Predictions of a model fitted to DFT for possibly hypothetical materials (not calculations)

PbZn3F8 in #8; ML-r2SCAN meta-GGA; r2SCAN band gap without spin-orbit coupling: 4.90 eV
ZrY2K2Se6 in #12; ML-r2SCAN meta-GGA; r2SCAN band gap without spin-orbit coupling: 1.80 eV
BeZnS2 in #216; ML-r2SCAN meta-GGA; r2SCAN band gap without spin-orbit coupling: 3.53 eV
Al2BaSe4 in #125; ML-r2SCAN meta-GGA; r2SCAN band gap without spin-orbit coupling: 3.34 eV
BiNa2SbSe4 in #10; ML-r2SCAN meta-GGA; r2SCAN band gap without spin-orbit coupling: 1.10 eV
C16H13N3O4Te2 in #2; ML-r2SCAN meta-GGA; r2SCAN band gap without spin-orbit coupling: 1.71 eV
SrAuGeS3 in Pnma; ML-r2SCAN meta-GGA; r2SCAN band gap without spin-orbit coupling: 0.66 eV
Ba3Li3CdB3Se10 in P21/c; ML-r2SCAN meta-GGA; r2SCAN band gap without spin-orbit coupling: 2.45 eV
Al2MgGe6S14 in #107; ML-r2SCAN meta-GGA; r2SCAN band gap without spin-orbit coupling: 2.09 eV
scandium disilicate (Sc2Si2O7) in #12; ML-r2SCAN meta-GGA; r2SCAN band gap without spin-orbit coupling: 5.02 eV
Au7GaKS7Br11 in #62; ML-r2SCAN meta-GGA; r2SCAN band gap without spin-orbit coupling: 1.42 eV
Si2H6N3O4PS in #9; ML-r2SCAN meta-GGA; r2SCAN band gap without spin-orbit coupling: 4.98 eV
Ce2LaTl3Se6 in #12; ML-r2SCAN meta-GGA; r2SCAN band gap without spin-orbit coupling: 1.06 eV
AgPO2H2 in C2/c; ML-r2SCAN meta-GGA; r2SCAN band gap without spin-orbit coupling: 2.91 eV
SrHI3 in P6/mmm; ML-r2SCAN meta-GGA; r2SCAN band gap without spin-orbit coupling: 3.34 eV
Al7InLa8O24 in #221; ML-r2SCAN meta-GGA; r2SCAN band gap without spin-orbit coupling: 3.88 eV
RhMg2SbO6 in #14; ML-r2SCAN meta-GGA; r2SCAN band gap without spin-orbit coupling: 1.69 eV
H32C26N6Cl2O9 in #14; ML-r2SCAN meta-GGA; r2SCAN band gap without spin-orbit coupling: 2.30 eV
K2Ca2BiSb in P4mm; ML-r2SCAN meta-GGA; r2SCAN band gap without spin-orbit coupling: 1.80 eV
SnBeAsP in #24; ML-r2SCAN meta-GGA; r2SCAN band gap without spin-orbit coupling: 0.98 eV
Sr6At2N3F in #115; ML-r2SCAN meta-GGA; r2SCAN band gap without spin-orbit coupling: 1.64 eV
Ir2TiHfSb2 in #6; ML-r2SCAN meta-GGA; r2SCAN band gap without spin-orbit coupling: 1.19 eV
C6H7BrClN in #2; ML-r2SCAN meta-GGA; r2SCAN band gap without spin-orbit coupling: 3.39 eV
PtLiKCl6 in #149; ML-r2SCAN meta-GGA; r2SCAN band gap without spin-orbit coupling: 2.36 eV
C16H19AsO3S in #1; ML-r2SCAN meta-GGA; r2SCAN band gap without spin-orbit coupling: 3.48 eV
VMgRb3O6 in #14; ML-r2SCAN meta-GGA; r2SCAN band gap without spin-orbit coupling: 2.75 eV
NaNbO3 in Pnma; ML-r2SCAN meta-GGA; r2SCAN band gap without spin-orbit coupling: 2.57 eV
ThNa3Cl7 in Cm; ML-r2SCAN meta-GGA; r2SCAN band gap without spin-orbit coupling: 4.89 eV
HfInCuS3 in #63; ML-r2SCAN meta-GGA; r2SCAN band gap without spin-orbit coupling: 0.89 eV
CaPdB2O6 in #148; ML-r2SCAN meta-GGA; r2SCAN band gap without spin-orbit coupling: 2.08 eV
Li3Rb3K2C2O10 in #12; ML-r2SCAN meta-GGA; r2SCAN band gap without spin-orbit coupling: 4.07 eV
C10H7F3N2O2S in #2; ML-r2SCAN meta-GGA; r2SCAN band gap without spin-orbit coupling: 2.92 eV